Surrogate-model predictions

| Formula | Theory | Remark | Result |
|---|---|---|---|
| monoclinic CaAl4O7 (100)/orthorhombic BaI2 (001) interface | surrogate r²SCAN+rVV10 | - | separation work 0.83 J/m² |
| monoclinic SrBi2O4 (100)/SiC (100) (F-43m) interface | surrogate r²SCAN+rVV10 | - | separation work 1.52 J/m² |
| tetragonal Ta2Si (101)/hexagonal MgMoN2 (0001) interface | surrogate r²SCAN+rVV10 | this method failed a lab check: work of separation | separation work 1.87 J/m² |
| cubic Ti3AlN (110)/cubic Ge (100) interface | surrogate r²SCAN+rVV10 | this method failed a lab check: work of separation | separation work 4.18 J/m² |
| rhombohedral PtTe (0001)/cubic AuZn (100) interface | surrogate r²SCAN+rVV10 | - | separation work 1.18 J/m² |
| orthorhombic CrB (010)/monoclinic As2S3 (010) interface | surrogate r²SCAN+rVV10 | this method failed a lab check: work of separation | separation work 2.71 J/m² |
| cubic Ag (100)/cubic NdCd (111) interface | surrogate r²SCAN+rVV10 | - | separation work 2.03 J/m² |
| Ir (001)/TaB (101) interface | surrogate r²SCAN+rVV10 | this method has passed no lab check, and failed one on pairs that react | ideal work of separation (W_sep) 5.18 J/m² |